Within ML-r²SCAN with HSE06 band edges, ScRh3 on diamond(111) (remark: this method failed a lab check) is found to have a Schottky barrier height for electrons of 4.1 eV.

the LuSi/β-Ga₂O₃(100) interface was studied in ML-r²SCAN with HSE06 band edges (remark: this method failed a lab check), where its Schottky barrier height for electrons equals 0.0 eV.

LaPd3 on InAs(110) was studied in ML-r²SCAN with HSE06 band edges (remark: this method failed a lab check), where its Schottky barrier height for electrons equals -0.5 eV.

Within ML-r²SCAN with HSE06 band edges, the RhO₂/AlGaSb₂(001) interface (remark: this method failed a lab check) is found to have a Schottky barrier height for electrons of 0.9 eV.

NbB2 on ZnO(10-10) was studied in ML-r²SCAN with HSE06 band edges (remark: this method failed a lab check), where its Schottky barrier height for electrons equals -0.1 eV.

the V₃Pt/ZnO(101̄0) interface was studied in ML-r²SCAN with HSE06 band edges (remark: this method failed a lab check), where its Schottky barrier height for electrons equals -0.1 eV.

Within ML-r²SCAN with HSE06 band edges, the LaZn/Ge(111) interface (remark: this method failed a lab check) is found to have a Schottky barrier height for electrons of 0.4 eV.

Within ML-r²SCAN with HSE06 band edges, the CaSi/β-Ga₂O₃(100) interface (remark: this method failed a lab check) is found to have a Schottky barrier height for electrons of -0.1 eV.

the ZrOs/AlN(101̄0) interface was studied in ML-r²SCAN with HSE06 band edges (remark: this method failed a lab check), where its Schottky barrier height for electrons equals 2.5 eV.

the LaPt₅/InGaAs₂(001) interface was studied in ML-r²SCAN with HSE06 band edges (remark: this method failed a lab check), where its Schottky barrier height for electrons equals -0.1 eV.

Within ML-r²SCAN with HSE06 band edges, the VB/GaSb(110) interface (remark: this method failed a lab check) is found to have a Schottky barrier height for electrons of 0.2 eV.

Within ML-r²SCAN with HSE06 band edges, the PtGe₂/SiGe(110) interface (remark: this method failed a lab check) is found to have a Schottky barrier height for electrons of 0.9 eV.

Within ML-r²SCAN with HSE06 band edges, the TaS₂/AlGaAs₂(110) interface (remark: this method failed a lab check) is found to have a Schottky barrier height for electrons of 1.0 eV.

Within ML-r²SCAN with HSE06 band edges, the Ni₂B/Si(111) interface, with interfacial Ba (remark: this method failed a lab check) is found to have a Schottky barrier height for electrons of 0.4 eV.

Within ML-r²SCAN with HSE06 band edges, Ir2Si on H-terminated diamond(001) (remark: this method failed a lab check) is found to have a Schottky barrier height for electrons of 4.9 eV.

MgAg on 6H-SiC(0001) was studied in ML-r²SCAN with HSE06 band edges (remark: this method failed a lab check), where its Schottky barrier height for electrons equals 1.2 eV.

Within ML-r²SCAN with HSE06 band edges, the ZrRu₂/BP(001) interface (remark: this method failed a lab check) is found to have a Schottky barrier height for electrons of 1.0 eV.

Within ML-r²SCAN with HSE06 band edges, the YZn₁₂/SiGe(001) interface (remark: this method failed a lab check) is found to have a Schottky barrier height for electrons of 0.5 eV.

the Nb₃Pt/AlP(110) interface was studied in ML-r²SCAN with HSE06 band edges (remark: this method failed a lab check), where its Schottky barrier height for electrons equals 0.6 eV.

Within ML-r²SCAN with HSE06 band edges, PtBi on GaN(000-1) (remark: this method failed a lab check) is found to have a Schottky barrier height for electrons of 2.1 eV.

ScCo on 6H-SiC(000-1) was studied in ML-r²SCAN with HSE06 band edges (remark: this method failed a lab check), where its Schottky barrier height for electrons equals 1.4 eV.

the Y₃Ge₅/3C-SiC(001) interface was studied in ML-r²SCAN with HSE06 band edges (remark: this method failed a lab check), where its Schottky barrier height for electrons equals 0.3 eV.

Within ML-r²SCAN with HSE06 band edges, the Sc₅Si₃/AlGaAs₂(110) interface (remark: this method failed a lab check) is found to have a Schottky barrier height for electrons of 0.6 eV.

the MgLa/AlP(001) interface was studied in ML-r²SCAN with HSE06 band edges (remark: this method failed a lab check), where its Schottky barrier height for electrons equals 0.2 eV.

Within ML-r²SCAN with HSE06 band edges, Nb3Au on GaN(000-1) (remark: this method failed a lab check) is found to have a Schottky barrier height for electrons of 0.9 eV.

the MgIn/CdSe(0001) interface was studied in ML-r²SCAN with HSE06 band edges (remark: this method failed a lab check), where its Schottky barrier height for electrons equals -0.4 eV.

Within ML-r²SCAN with HSE06 band edges, the Ta₅Sb₄/ZnSe(110) interface (remark: this method failed a lab check) is found to have a Schottky barrier height for electrons of 1.0 eV.

the RuGa/Si(001) interface, with interfacial W was studied in ML-r²SCAN with HSE06 band edges (remark: this method failed a lab check), where its Schottky barrier height for electrons equals 0.6 eV.

the Zr₂Pd/Ge(111) interface was studied in ML-r²SCAN with HSE06 band edges (remark: this method failed a lab check), where its Schottky barrier height for electrons equals 0.5 eV.

Mg3La on 6H-SiC(0001) was studied in ML-r²SCAN with HSE06 band edges (remark: this method failed a lab check), where its Schottky barrier height for electrons equals 0.8 eV.

Within ML-r²SCAN with HSE06 band edges, V2H on AlN(000-1) (remark: this method failed a lab check) is found to have a Schottky barrier height for electrons of 2.2 eV.

NbIr on 6H-SiC(0001) was studied in ML-r²SCAN with HSE06 band edges (remark: this method failed a lab check), where its Schottky barrier height for electrons equals 0.9 eV.